crystal	symmetry	case	functional	E$_{sol}$ relative to the pure solute element [eV]
cubic W	I$\bar{4}$3m, cubic	isolated Ag solute atom	ML-DFT (r2SCAN)	2.70